Surrogate-model predictions

compound & symmetry & system & functional & remark & result \\
\hline
hexagonal GaN & - & Ta on Ga's site next to interstitial H & surrogate HSE06 & - & binding energy of the neutral pair 1.93 eV \\
zinc-blende ZnS & F-43m & La occupying one Zn site as a nearest neighbour of the Ag-on-Zn substitution & estimated HSE06 & - & binding energy of the complex formed via Ag_Zn(0) + La_Zn(+1) → Ag_Zn–La_Zn(+1) 0.16 eV \\
zircon-type ZrSiO4 & - & Ag on the Zr sublattice in the first coordination shell of the C-on-O substitution & ML-HSE06 & shallow levels aren't counted & position of the +3/+2 level above the VBM 1.73 eV \\
α-quartz SiO2 & P3221 & complex of substitutional Sc on the Si sublattice and a Cu atom at an interstitial site & surrogate HSE06 & shallow levels aren't counted & thermodynamic charge transition level (0/-2) from the valence band 6.69 eV \\
AlN & P63mc & migration of interstitial C, wurtzite, charge 0 & surrogate HSE06 & - & kinetic barrier to long-range diffusion 1.78 eV \\
zinc-blende GaAs & - & As on Ga's site next to interstitial Co & estimated HSE06 & shallow levels aren't counted & ε(+2/+1) − E_V 0.16 eV \\
silicon & - & Ag_Si-Se_Si pair & surrogate HSE06 & shallow levels aren't counted & distance of the +2/+1 level below the conduction band 1.12 eV \\
monoclinic HfO2 & P21/c & Be interstitial immediately neighbouring an interstitial Cu atom & surrogate HSE06 & - & binding energy (positive if they attract) (Fermi level at the conduction band's bottom) 0.38 eV \\
4H-SiC & P63mc & substitutional Ba on the Si sublattice paired with Si replacing a C atom & surrogate HSE06 & shallow levels aren't counted & ε(0/-1) referenced to the valence band edge 1.93 eV \\
ZrO2 & P42/nmc & Si migration by the interstitial mechanism, tetragonal, charge 0 & ML-predicted HSE06 & - & activation energy for migration 1.32 eV \\
zinc-blende SiGe & - & extra K atom between lattice sites paired with the Au-on-Si substitution at nearest-neighbour distance, an ordered alloy & estimated HSE06 & - & complex binding energy for total charge 0 0.63 eV \\
hexagonal La2O3 & - & nearest-neighbour pair of a single S atom replacing O and one Ge atom in place of a host La atom & ML-HSE06 & shallow levels aren't counted & +3/+1 thermodynamic level (from VBM) 1.87 eV \\
TiN & Fm-3m & Ga hopping via vacancies, rock-salt, on N's site, paired with a vacancy of N & estimated r2SCAN & - & activation energy for migration 3.69 eV \\
α-quartz GeO2 & P3121 & Zn on Ge's site next to interstitial Cr & ML-predicted HSE06 & shallow levels aren't counted & position of the +2/+1 level above the VBM 0.5 eV \\
θ-Al2O3 & C2/m & Mg on the Al sublattice with the Ag-on-Al substitution as its nearest neighbour & ML-HSE06 & - & energy lowering upon pairing, Ag_Al(0) + Mg_Al(0) → Ag_Al–Mg_Al(0) 0.58 eV \\
anatase TiO2 & - & In occupying one Ti site and the La-on-Ti substitution on neighbouring sites & ML-estimated HSE06 & - & binding energy (positive if they attract) (In_Ti(-1) + La_Ti(-1) → In_Ti–La_Ti(-2)) -0.1 eV \\
diamond & - & Be_C-O_i complex & ML-estimated HSE06 & shallow levels aren't counted & transition level above valence band (-1/-2) 3.88 eV \\
c-In2O3 & - & V_In vacancy next to a Be_i interstitial & ML-predicted HSE06 & - & binding energy (Fermi level at the host's own trapped hole's level) 0.32 eV \\
cuprite Cu2O & - & interstitial Cr next to interstitial H & ML-predicted HSE06 & - & binding energy (positive if they attract) (Fermi level at the valence band's top) -0.13 eV \\
alpha-Ge & - & C at a Ge site paired with a Cl_i interstitial & surrogate HSE06 & - & binding energy of the pair in charge state 0 0.55 eV \\
β-Si3N4 & - & Cd occupying one Si site immediately neighbouring substitutional La on the Si site & surrogate HSE06 & - & binding energy of the pair in charge state -3 -0.95 eV \\
cubic Y2O3 & - & Ga_O-Zn_Y complex & surrogate HSE06 & - & binding energy associated with Ga_O(-1) + Zn_Y(-1) → Ga_O–Zn_Y(-2) 1.01 eV \\
bulk hexagonal BN & - & C_N-Mg_B pair & estimated HSE06 & - & binding energy (positive if they attract) (C_N(0) + Mg_B(0) → C_N–Mg_B(0)) 1.25 eV \\
Pt & Fm-3m & Br on the Pt site paired with a Pt vacancy, fcc & ML-estimated r2SCAN & - & long-range migration barrier 0.97 eV \\